Machine-learning estimates, not calculations

When As substituting for O next to an interstitial Co atom in monoclinic hafnium oxide (P21/c) is calculated with ML-HSE06, the binding energy of the complex (As_O (q = -1) + Co_i (q = 0) → (As_O–Co_i) (q = -1), isolated defects minus complex) is 0.59 eV.